Machine-learning estimates, not calculations

## ilmenite-type CaSnO3 (0001)/rhombohedral Cs2O (0001)
estimated r²SCAN+rVV10 results
ideal work of separation (W_sep): 0.39 J/m^2

## cubic CoAl (110)/monoclinic Al2O3 (100)
estimated r²SCAN+rVV10 results
remark: this method failed a lab check: work of separation
ideal work of separation (W_sep): 0.53 J/m^2

## I4/m Ta4N5(100) on P63mc CdS(10-10)
estimated r²SCAN+rVV10 results
remark: this method failed a lab check: work of separation
ideal work of separation (W_sep): 1.72 J/m^2

## Pm-3m BaSnO3(100) on Pnma SrZrO3(101)
estimated r²SCAN+rVV10 results
ideal work of separation (W_sep): 3.11 J/m^2

## Fm-3m Ag(111) on Pm-3m TaIr3(111)
estimated r²SCAN+rVV10 results
ideal work of separation (W_sep): 3.35 J/m^2

## Pm-3m YbPd(110) on I-42m V3S(100)
estimated r²SCAN+rVV10 results
ideal work of separation (W_sep): 2.22 J/m^2

## rhombohedral RbPrSe2 (10-14)/cubic PbSe (110)
estimated r²SCAN+rVV10 results
ideal work of separation (W_sep): 0.55 J/m^2

## orthorhombic ScGe (010)/tetragonal Sn (110)
estimated r²SCAN+rVV10 results
ideal work of separation (W_sep): 1.45 J/m^2

## trigonal Ti3O (0001)/rhombohedral YOF (0001)
estimated r²SCAN+rVV10 results
remark: this method failed a lab check: work of separation
ideal work of separation (W_sep): 1.18 J/m^2

## hexagonal Pt2Si3 (0001)/tetragonal BaHI (001)
estimated r²SCAN+rVV10 results
remark: this method failed a lab check: work of separation
ideal work of separation (W_sep): 0.43 J/m^2

## I4/mmm Gd2BiO2(101) on P63mc Ru7B3(10-10)
estimated r²SCAN+rVV10 results
ideal work of separation (W_sep): 2.35 J/m^2

## B1 NdS (100)/tetragonal TiGa3 (001)
estimated r²SCAN+rVV10 results
ideal work of separation (W_sep): 1.47 J/m^2

## orthorhombic perovskite YScO3 (100)/TiO2 (112) (I41/amd)
estimated r²SCAN+rVV10 results
ideal work of separation (W_sep): 1.77 J/m^2

## δ-TaNi3 (001)/tetragonal SrAu2O4 (110)
estimated r²SCAN+rVV10 results
remark: this method failed a lab check: work of separation
ideal work of separation (W_sep): 3.85 J/m^2

## cubic Nb3Pt (111)/rhombohedral Bi4Se3 (0001)
estimated r²SCAN+rVV10 results
ideal work of separation (W_sep): 3.02 J/m^2

## tetragonal Cu2HgGeS4 (110)/cubic GaP (110)
estimated r²SCAN+rVV10 results
ideal work of separation (W_sep): 0.92 J/m^2